Calculated results with some random noise added

{"compound": "c-BN", "system": "V_B-H_i complex", "method": "approximate HSE06", "transition level above valence band (+1/0) [eV]": 0}
{"compound": "HfO2", "space_group": "Pca21", "system": "Al_Hf-V_O pair", "method": "approximate HSE06", "transition level above valence band (-1/-3) [eV]": 5.84}
{"compound": "B3 AlAs", "system": "Te on As's site next to a vacancy of Al", "method": "approximate HSE06", "position of the 0/-1 level above the VBM [eV]": 0.69}
{"compound": "α-quartz SiO2", "system": "C_O substitutional defect directly beside one Li atom in an interstitial position", "method": "approximate HSE06", "ε(0/-1) above the valence band maximum [eV]": 4.48}
{"compound": "3C-GaP", "system": "Mg_Ga-V_P pair", "method": "approximate HSE06", "E(+2/0) − E_VBM [eV]": 0.62}
{"compound": "Hf0.5Zr0.5O2 in hafnia's polar orthorhombic form, with Hf and Zr in alternate (001) planes", "system": "Sc at a site normally held by Hf next to substitutional Sr on the Hf site", "method": "approximate HSE06", "-1/-3 level, VBM-referenced [eV]": 1.5}
{"compound": "α-Al2O3", "space_group": "R-3c", "system": "Ga substituting for Al and one C atom in place of a host O atom side by side", "method": "approximate HSE06", "remark": "C_O–Ga_Al(+4) may not be converged", "position of the +4/+3 level above the VBM [eV]": 1.75}
{"compound": "wurtzite BeO", "system": "nearest-neighbour pair of the V_Be defect and F on the O sublattice", "method": "approximate HSE06", "transition level for 0/-1 relative to the VBM [eV]": 1.64}